Estimates for ideal, clean interfaces

ML-predicted r2SCAN+rVV10 run on ZrO2(111) (Fm-3m) on a CdTe(111)B (F-43m) substrate finished: work of separation W_sep = 0.32 J/m²
ML-predicted r2SCAN+rVV10 run on MnPd(110) (P4/mmm) on a ZrGe(001) (Pnma) substrate finished: work of separation W_sep = 2.94 J/m²
ML-predicted r2SCAN+rVV10 run on film of Li(110) on Si-terminated W5Si3-structured W5Si3(110) (remark: this method has passed no lab check, and failed one on pairs that react) finished: work of separation W_sep = 2.14 J/m²
ML-predicted r2SCAN+rVV10 run on I-42d CuPN2(100) on R-3m Sr2NI(10-14) finished: work of separation W_sep = 2.27 J/m²
ML-predicted r2SCAN+rVV10 run on Pm-3m YZn(110) on Pm-3n Nb3Pt(110) finished: work of separation W_sep = 3.69 J/m²
ML-predicted r2SCAN+rVV10 run on P63/mmc Ti3AlC2(0001) on Fm-3m NbC(100) finished: work of separation W_sep = 3.88 J/m²
ML-predicted r2SCAN+rVV10 run on film of Ti(0001) on Al2O3(0001) (corundum type) (remark: this method failed a lab check: a work of adhesion's change between two substrates) finished: work of separation W_sep = 2.1 J/m²
ML-predicted r2SCAN+rVV10 run on ScGe2(021) (Cmcm) on a TaRu(101) (P4/mmm) substrate finished: work of separation W_sep = 3.41 J/m²
ML-predicted r2SCAN+rVV10 run on Fm-3m ErAs(100) on I-4 ZnAl2Se4(001) (remark: this method failed a lab check: work of separation) finished: work of separation W_sep = 0.94 J/m²
ML-predicted r2SCAN+rVV10 run on film of In(101) on SiO2(100) (rutile type) (remark: this method failed a lab check: a work of adhesion's change between two substrates) finished: work of separation W_sep = 0.33 J/m²
ML-predicted r2SCAN+rVV10 run on P-43m Cu3VSe4(100) on I4/mmm SnF4(001) finished: work of separation W_sep = 0.43 J/m²
ML-predicted r2SCAN+rVV10 run on NiMnSb(100) (F-43m) on a Na4OI2(001) (I4/mmm) substrate (remark: this method failed a lab check: work of separation) finished: work of separation W_sep = 0.55 J/m²
ML-predicted r2SCAN+rVV10 run on CsBr(110) (Pm-3m) on a CuAlS2(110) (I-42d) substrate finished: work of separation W_sep = 0.45 J/m²
ML-predicted r2SCAN+rVV10 run on Ti2N(110) (P4_2/mnm) on a ZrRh3(110) (Pm-3m) substrate finished: work of separation W_sep = 5.43 J/m²
ML-predicted r2SCAN+rVV10 run on Ti3AlC(100) (Pm-3m) on a PdSb2(100) (Pa-3) substrate finished: work of separation W_sep = 2.07 J/m²
ML-predicted r2SCAN+rVV10 run on P63/mmc Ti2InN(0001) on Pnma PtGe(011) finished: work of separation W_sep = 3.72 J/m²